According to ML-r²SCAN, MnPtCuGa (F-43m) has a reflectivity for light of wavelength 650 nm of 57.5 %.
At the ML-r²SCAN level, DyYMn4 (R3m) shows a volume of 19.7 Å^3/atom.
According to ML-r²SCAN, LaMgO2 (Cmmm) has a volume of 15.3 Å^3/atom.
According to ML-r²SCAN, a neutral U vacancy in Np6UB6Pd2C9 (R-3m) (U-rich) has an unrelaxed formation energy E_f of 6.1 eV.
At the ML-r²SCAN level, YNbMg (Cm) shows a cohesive energy per atom of 4.05 eV per atom.
At the ML-r2SCAN+rVV10 level, hexagonal CdSe(0001)A on top of orthorhombic CaTiO3(010) shows an interfacial dipole shift of 0.29 eV.
At the ML-r²SCAN level, ScRhSn4 (I4/mcm) shows a plasmonic figure of merit −ε′/ε″ at 633 nm of 0.05.
At the ML-r2SCAN+U level, Si2VO5 (Cmcm) shows a vib. free energy (600 K) of 14 meV/atom.
At the ML-r2SCAN+rVV10 level, Rb4H14N2O11S2U (C2/c) shows a single-crystal elastic constant C44 of 10.9 GPa.
According to ML-r²SCAN, ordered Hf0.25Zr0.75C (Pm-3m) has a vib. free energy (50 K) of 68.4 meV/atom.
At the ML-r²SCAN level, Cu2MnV2Se6 (C2/m) shows a product of bulk resistivity and mean free path (ρ_0λ) along the optimal axis of 69 ×10⁻¹⁶ Ω m².
According to ML-r²SCAN, Li3MoO3F3 (R3) has an index of refraction of 1.68.